Values estimated by a neural network for materials that may not exist.

Calculations on a-B0.64Si0.28Zr0.08O1.68 with ML-r2SCAN+rVV10 (remark: a learned potential made the glass) yield a material density of 2.25 g/cm3.
With ML-r2SCAN+U, we obtain for triclinic NaSr3Fe4HSi8O23 (P1) a shear elastic modulus of 39.2 GPa.
With ML-r2SCAN+rVV10, we obtain for monoclinic barium arsenide (C2/m) a bulk modulus B0 of 27.5 GPa.
Calculations on orthorhombic Pb3Se2O (Pmmn) with ML-r2SCAN+rVV10 yield an E_f of -0.81 eV/atom.